| compound | theory | remark | electron barrier [eV] |
|---|---|---|---|
| Yb(100) (Fm3̄m) contact to ZrO₂(100) (Pca2₁) | ML-r2SCAN+rVV10 with HSE06 band edges | this method failed a lab check | 0.89 |
| TaS₂(0001) (P6₃/mmc) contact to SiO₂(101̄0) (P3₂21) | ML-r2SCAN+rVV10 with HSE06 band edges | this method failed a lab check | 3.11 |
| TaN(100) (Fm3̄m) contact to SrBi₂Ta₂O₉(100) (Cmc2₁) | ML-r2SCAN+rVV10 with HSE06 band edges | this method failed a lab check | 0.76 |
| Ag(100) (Fm3̄m) contact to SrV₂O₆(100) (Pnma) | ML-r2SCAN+rVV10 with HSE06 band edges | this method failed a lab check | 0.49 |
| NdZn(111) (Pm3̄m) contact to AlGaN₂(110) (Pmc2₁) [wurtzite (10-10)], fit 2 | ML-r2SCAN+rVV10 with HSE06 band edges | this method failed a lab check; 4f levels left out | 1.85 |
| Pt₅Se₄(001) (P2₁/c) contact to CsPbF₃(110) (Pm3̄m) | ML-r2SCAN+rVV10 with HSE06 band edges | this method failed a lab check | 2.05 |
| MgAg(110) (Pm3̄m) contact to GdGaO₃(100) (Pnma) | ML-r2SCAN+rVV10 with HSE06 band edges | this method failed a lab check; 4f levels left out | 1.67 |
| Fm-3m Ag(110) on P-1 In4Sn3O12(001), fit 2 | ML-r2SCAN+rVV10 with HSE06 band edges | this method failed a lab check | -0.16 |
| Nd(0001) (P6₃/mmc) contact to ZnSb₂O₆(101) (P4₂/mnm) | ML-r2SCAN+rVV10 with HSE06 band edges | this method failed a lab check; 4f levels left out | -0.57 |
| Au(111) (Fm3̄m) contact to ZnSiN₂(010) (Pna2₁) | ML-r2SCAN+rVV10 with HSE06 band edges | this method failed a lab check | 2.57 |
| Ag(111) (Fm3̄m) contact to As₂Se₃(001) (C2/m) | ML-r2SCAN+rVV10 with HSE06 band edges | this method failed a lab check | 0.31 |
| P42/mnm RuO2(100) on R-3m LaCuO2(11-20) | ML-r2SCAN+rVV10 with HSE06 band edges | this method failed a lab check | 2.79 |